These calculated values have been blurred a little, so none is exact.

The table lists the approximate dielectric-dependent hybrid + SOC conduction-band offset (second layer minus the first layer) for the LaScO₃/K₀.₅Na₀.₅NbO₃ heterojunction (substrate: CaZrO₃(001)) (remark: this method failed a lab check: barrier for electrons) as -3.21 eV.
The entry for the Ba₀.₅Sr₀.₅HfO₃/SrSnO₃ heterojunction (substrate: Ba₀.₅Sr₀.₅HfO₃(001)) (remark: this method failed a lab check: barrier for electrons) records the approximate dielectric-dependent hybrid + SOC conduction-band offset (second layer minus the first layer) as about -2.21 eV.
The approximate HSE06 + SOC data give the conduction-band offset (second layer minus the first layer) for the In₀.₁₈₇₅Al₀.₁₈₇₅Ga₀.₆₂₅As/AlAsP (P content 68.75%) heterojunction (substrate: GaAs(001)) as about -0.15 eV.
For a system consisting of GaAs/Al0.8125Ga0.1875As0.5P0.5 on GaAs(001), the approximate HSE06 + SOC conduction-band offset (second layer minus the first layer) is 0.28 eV.
Approximate dielectric-dependent hybrid + SOC puts the conduction-band offset (second layer minus the first layer) for the BiAlO₃/YAlO₃ heterojunction (substrate: BiAlO₃(001)) (remark: this method failed a lab check: barrier for electrons) at about 3.54 eV.
Applied to the LaScO₃/Sr₀.₅Ca₀.₅Zr₀.₇₅Ti₀.₂₅O₃ heterojunction (substrate: Sr₀.₅Ca₀.₅Zr₀.₇₅Ti₀.₂₅O₃(001)) (remark: this method failed a lab check: barrier for electrons), approximate dielectric-dependent hybrid + SOC gives the conduction-band offset (second layer minus the first layer) as -1.92 eV.
Our approximate HSE06 + SOC estimate of the conduction-band offset (second layer minus the first layer) for the Ge/Si₀.₇₁₈₇₅Ge₀.₁₈₇₅Sn₀.₀₉₃₇₅ heterojunction (substrate: Ge(001)) is about -0.48 eV.
Note on the AlAs/InAlAs (In content 12.5%) heterojunction (substrate: GaAs(001)): conduction-band offset (second layer minus the first layer) with approximate HSE06 + SOC is -0.11 eV.
